Estimated by a model fitted to DFT

[ML-estimated r2SCAN+rVV10] PrH2(110)/LaRh2(110) interface: W_sep = 2.44 J/m^2
[ML-estimated r2SCAN+rVV10] I4/mcm Mo5Ge3(101) on P63mc AlN(11-20) (remark: this method failed a lab check: work of separation): W_sep = 2.38 J/m^2
[ML-estimated r2SCAN+rVV10] Ru(0001) coating on Li3PO4(010) (remark: this method failed a lab check: a work of adhesion's change between two substrates): W_sep = 0.84 J/m^2
[ML-estimated r2SCAN+rVV10] TbHg(100)/cubic SrZrO3(100) interface (remark: this method failed a lab check: work of separation): W_sep = 1.68 J/m^2
[ML-estimated r2SCAN+rVV10] Sm(0001)/BaMg2Bi2(10-11) interface (remark: this method failed a lab check: work of separation): W_sep = 1.16 J/m^2
[ML-estimated r2SCAN+rVV10] hexagonal CdSe(11-20)/KBr(100) interface: W_sep = 0.21 J/m^2
[ML-estimated r2SCAN+rVV10] Mo2N(001)/HoTe(100) interface: W_sep = 2.34 J/m^2
[ML-estimated r2SCAN+rVV10] Hf5Si3(0001)/PbI2(0001) interface (remark: this method failed a lab check: work of separation): W_sep = 1.53 J/m^2
[ML-estimated r2SCAN+rVV10] Pbcn MgNb2O6(100) on Pbam Ca2SnO4(010): W_sep = 2.18 J/m^2
[ML-estimated r2SCAN+rVV10] MnAs(10-10)/HgF2(110) interface (remark: this method failed a lab check: work of separation): W_sep = 2.19 J/m^2
[ML-estimated r2SCAN+rVV10] BaNbO3(110)/PbBrF(001) interface (remark: this method failed a lab check: work of separation): W_sep = 0.47 J/m^2
[ML-estimated r2SCAN+rVV10] Ti3B4(001)/Li(110) interface: W_sep = 1.66 J/m^2
[ML-estimated r2SCAN+rVV10] LuPd(111)/PrMg(111) interface: W_sep = 2.23 J/m^2
[ML-estimated r2SCAN+rVV10] Cu(110)/NdGa2(10-12) interface: W_sep = 2.63 J/m^2
[ML-estimated r2SCAN+rVV10] TaMoN(001)/TbTe(100) interface: W_sep = 1.19 J/m^2
[ML-estimated r2SCAN+rVV10] P-3m1 NiTe2(0001) on P63/mmc ZrNi3(0001): W_sep = 2.16 J/m^2